{"formula": "LaAgTeSe(10-17) slab", "sg": "R-3m, #166", "case": "from the bulk band edges", "xc": "ML-r²SCAN+rVV10", "ionization potential (IP) [eV]": 5.26}
{"formula": "Sr6ScGa(BS3)6(11-20) slab", "sg": "R-3, #148", "case": "from the bulk band edges", "xc": "ML-DFT (r2SCAN)", "ionization potential (IP) [eV]": 4.79}
{"formula": "Ag5(NO4)Se(101) slab", "sg": "P4/nmm, #129", "case": "from the bulk band edges", "xc": "ML-hybrid DFT (HSE06)", "ionization potential (IP) [eV]": 5.95}
{"formula": "Sr2CaSbN(001) slab", "sg": "P4/mmm, #123", "case": "from the bulk band edges", "xc": "ML-DFT (r2SCAN)", "ionization potential (IP) [eV]": 1.96}